Estimates, from a fitted model

For each compound: ML-estimated band gap [eV]; ML-estimated dielectric constant; ML-estimated thermal conductivity k [W/(m K)]; ML-estimated average atomic volume [Å^3]
KGa₃Te₅ (potassium gallium telluride) = 1.43 11 1.10 33
Sr₂P₄Te₃O₁₈ = 4.52 12 1.77 13.8
EuSn4S2O7 = 2.33 12 3.03 16.4
Cs₃Bi₁.₄₄Sb₀.₅₆Cl₉ (#150) = 2.87 11 0.290 34
Lu(SbS2)2 = 1.41 35 1.02 24
K9MgBiAu3Se9 = 1.80 9 0.50 31
ZrBr₂.₈₅₂I₀.₂₄₈ = 0.90 8 0.96 32
Nb₂H₁₅Br₇N₆ = 2.56 6.3 1.30 14.7
Ce₃DyScS₉ (cerium dysprosium scandium sulfide) = 1.44 21 0.93 22
MnGe2Se4 = 1.39 15 2.10 24
intermetallic Na₄Ga₄Sn₁₉ = 0.48 30 7.0 29
intermetallic Ho₀.₁Ca₁.₉Pb = 0.34 25 0.92 32
LaFe₂H₇Zn = 1.64 21 2.35 9.0
Ba₁.₈Cd₀.₂GdInTe₅ = 1.35 16 0.61 35
CuInSe₁.₆₅S₀.₃₅ = 1.02 12 2.69 24
BaV2CO8 = 2.70 11 2.09 13.8
ScSbO₄ = 4.30 15 28.2 11.5
Lu₂CBr₂ = 1.13 14 3.48 23
Sc4N2O3 = 3.06 19 7.2 11.9
RbSmCdSe₃ (rubidium samarium cadmium selenide) = 2.43 12 0.99 30
ZnGa0.98Tl0.02AlS4 = 3.87 8 2.86 21
ZnSrSnS4 = 2.86 10 1.19 25
Zn₀.₁Mg₀.₉Bi₂O₆ (zinc magnesium bismuth oxide) = 1.87 15 9.5 12.6
Mg₄Ho₃Eu₂Sb₄P₃ = 0.58 18 1.76 26
CaNa₄As₂ (calcium sodium arsenide) = 1.40 14 1.92 25
Ru₂SeCl₂O₁₁ = 2.10 7.7 2.42 16.0
Al₀.₉₅In₀.₀₅P (aluminum indium phosphide) = 2.47 10 26.0 21
Ca2Si0.32Sn0.68O4 (Pbam) = 5.21 12 3.47 12.6
Dy₀.₇₂Ho₅.₂₈HgSi₂S₁₄ = 2.51 16 0.80 21
BaH₄N₂ = 3.70 9 2.59 12.3
Mo₀.₉S₀.₆₂Se₁.₃₈W₀.₁ = 1.67 13 21.3 19.4
Zn0.951Ag0.0011Cu0.013S (F-43m) = 3.53 8 13.2 19.7